Machine-learning estimates, not calculations

zinc-blende SiGe, substitutional P on the Ge site directly beside the Si interstitial, an ordered alloy by ML-estimated HSE06 → binding energy (positive if they attract) (P_Ge(+1) + Si_i(0) + e⁻ → P_Ge–Si_i(0)) 0.83 eV
monoclinic ZrO2, Al on Zr's site next to interstitial Ni by ML-predicted HSE06 → complex binding energy, Al_Zr(0) + Ni_i(+2) → Al_Zr–Ni_i(+2) 1.58 eV
orthorhombic Si2N2O, complex of the Te_O substitutional defect and substitutional Al on the Si site at nearest-neighbour separation by ML-HSE06 → binding energy (positive if they attract) (Fermi level at mid-gap) 0.2 eV
2H-MoS2 in P63/mmc, arsenic atom occupying a molybdenum site next to substitutional niobium on the molybdenum sublattice by surrogate HSE06 → fixed-charge binding energy for As_Mo(+1) + Nb_Mo(-1) → As_Mo–Nb_Mo(0) 0.36 eV
alpha-Al2O3 in R-3c, one Te atom in place of a host O atom as a nearest neighbour of La on the Al sublattice by surrogate HSE06 → binding energy for La_Al(0) + Te_O(+2) → La_Al–Te_O(+2) 1.37 eV
C in Fd-3m, nearest-neighbour configuration of Ga on the C sublattice and substitutional Ga on the C site by ML-predicted HSE06 → energy gain upon Ga_C(-1) + Ga_C(0) → Ga_C–Ga_C(-1) 0.09 eV
α-quartz SiO2 in P3221, Ga on Si's site next to Zn on Si's site by ML-predicted HSE06 → binding energy for Ga_Si(-1) + Zn_Si(-1) → Ga_Si–Zn_Si(-2) -0.27 eV
bixbyite Y2O3, As-on-Y substitution adjacent to Nb substituting for Y by ML-estimated HSE06 → charge-conserving binding energy for As_Y(-2) + Nb_Y(+1) → As_Y–Nb_Y(-1) 1.24 eV
3C-SiC in F-43m, Ge occupying one Si site and the F_Si substitutional defect on neighbouring sites by estimated HSE06 → neutral-state association energy 0.27 eV
polar orthorhombic HfO2, Al occupying one Hf site next to Mn occupying one Hf site by surrogate HSE06 → pair binding energy at total charge +1 0.54 eV
zinc-blende InP, B on In's site next to Si on In's site by estimated HSE06 → binding energy for B_In(0) + Si_In(+1) → B_In–Si_In(+1) -0.09 eV
monoclinic Ga2O3, O interstitial beside a Li interstitial by ML-HSE06 → fixed-charge binding energy for Li_i(+1) + O_i(+1) → Li_i–O_i(+2) -0.18 eV
cubic Sc2O3, complex of F in place of one O atom and a Sb atom occupying a Sc site by estimated HSE06 → binding energy (positive if they attract) (F_O(+1) + Sb_Sc(0) → F_O–Sb_Sc(+1)) 0.39 eV
quartz-type GeO2, Li on Ge's site next to Ta on Ge's site by estimated HSE06 → binding energy (positive if they attract) (between neutral defects) 5.18 eV
zinc-blende GaP, complex of As in place of one Ga atom and Ge replacing a Ga atom by surrogate HSE06 → binding energy (positive if they attract) (As_Ga(+2) + Ge_Ga(+1) → As_Ga–Ge_Ga(+3)) -0.68 eV
cuprite Cu2O, complex of the K_Cu substitutional defect and an extra Na atom between lattice sites at nearest-neighbour separation by ML-HSE06 → pair binding energy at total charge +1 0.11 eV